Machine-learning estimates, not calculations

- Tl(0001)–TiO₂(110) (rutile type) interface: ML-predicted r²SCAN+rVV10 (remark: this method failed a lab check: a work of adhesion's change between two substrates) interfacial work of separation 0.83 J/m^2
- AuSn(0001)/Hf₃Te₂(001) interface: ML-predicted r²SCAN+rVV10 interfacial work of separation 0.8 J/m^2
- OsSb₂(010)/ScPO₄(100) interface: ML-predicted r²SCAN+rVV10 interfacial work of separation 0.46 J/m^2
- Pt(110)/PtP₂(110) interface: ML-predicted r²SCAN+rVV10 (remark: this method failed a lab check: work of separation) interfacial work of separation 4.32 J/m^2
- Al(111)/BaMoO₃(100) interface: ML-predicted r²SCAN+rVV10 interfacial work of separation 1.85 J/m^2
- ZnTe(110)/CuGaS₂(110) interface: ML-predicted r²SCAN+rVV10 interfacial work of separation 0.36 J/m^2
- YAg(110)/Rb₂ZnCl₄(010) interface: ML-predicted r²SCAN+rVV10 (remark: this method failed a lab check: work of separation) interfacial work of separation 0.51 J/m^2
- CoO(100)/CuGaO₂(01-12) interface: ML-predicted r²SCAN+rVV10 interfacial work of separation 1.79 J/m^2
- PtCoO₂(0001)/ferroelectric orthorhombic HfO₂(110) interface: ML-predicted r²SCAN+rVV10 (remark: this method failed a lab check: work of separation) interfacial work of separation 3.37 J/m^2
- V₃B₂(110)/Ta₂Si(101) interface: ML-predicted r²SCAN+rVV10 interfacial work of separation 5.3 J/m^2
- PtCoO₂(01-12)/PbZrO₃(100) interface: ML-predicted r²SCAN+rVV10 (remark: this method failed a lab check: work of separation) interfacial work of separation 0.84 J/m^2
- MoP(10-11)/K₃AuO(100) interface: ML-predicted r²SCAN+rVV10 (remark: this method failed a lab check: work of separation) interfacial work of separation 0.84 J/m^2
- LaCuO₃(01-12)/ZnIn₂Te₄(001) interface: ML-predicted r²SCAN+rVV10 (remark: this method failed a lab check: work of separation) interfacial work of separation 1.36 J/m^2
- Pm-3m NdCd(100) on P-31m Ta2N(10-10): ML-predicted r²SCAN+rVV10 interfacial work of separation 3.18 J/m^2
- ZrH₂(101)/Ga(001) interface: ML-predicted r²SCAN+rVV10 interfacial work of separation 1.81 J/m^2
- Ni(100)/trigonal GeO₂(10-11) interface: ML-predicted r²SCAN+rVV10 (remark: this method failed a lab check: work of separation) interfacial work of separation 2.05 J/m^2